Mg1 O6 Sc2 Si1(111) surface [P2$_1$/c] by ML-r2SCAN meta-GGA => γ$_{surf}$ 1.39 J/m²